Rough figures, taken from calculations and perturbed at random

approximate r2SCAN predicts that Ta_int(+1) in Si [Fd-3m] (diamond-cubic, unpaired electrons: 2) has a kinetic barrier to long-range diffusion (in all three dimensions) of 2.08 eV.

approximate r2SCAN gives S_O with a neighbouring V_O in charge state 0 in HfO2 [P21/c] (monoclinic) a kinetic barrier to long-range diffusion (within the (1 0 0) plane) of 3.17 eV.

approximate r2SCAN gives the interstitial Ca atom in charge state +2 in rock-salt MgO (remark: r2SCAN's barrier changed by -0.37 eV from the smaller supercell to the larger, so it may not be converged in the cell's size; In r2SCAN a form with the displaced host atom further from the guest, or the host further rearranged, lies up to 0.2 eV below the lowest compact form) a migration barrier (in all three dimensions) of 2.29 eV.

approximate HSE06 predicts that Cr migration by the interstitial mechanism in ZnS [F-43m] (zinc-blende, charge +1, unpaired electrons: 5) has a migration barrier (in all three dimensions) of 0.9 eV.

approximate r2SCAN predicts that Fe interstitial in charge state 0 in wurtzite BeO (unpaired electrons: 2) has an energy barrier for diffusion (excluding formation) (within the (0 0 1) plane) of 0.74 eV.

approximate HSE06 gives the +1 state of K(i) in orthorhombic YF3 a kinetic barrier to long-range diffusion (along [0 1 0]) of 0.65 eV.

approximate r2SCAN gives Sn(i)(0) in CaF2 (fluorite-type) (remark: r2SCAN's barrier changed by -0.34 eV from the smaller supercell to the larger, so it may not be converged in the cell's size) a hopping barrier for long-range diffusion (in all three dimensions) of 1.41 eV.

approximate r2SCAN predicts that the interstitial Sn atom carrying total charge +4 in LaAlO3 [R-3c] (rhombohedral) (remark: In r2SCAN a form with the displaced host atom further from the guest, or the host further rearranged, lies up to 0.5 eV below the lowest compact form) has a rate-limiting migration barrier (in all three dimensions) of 2.47 eV.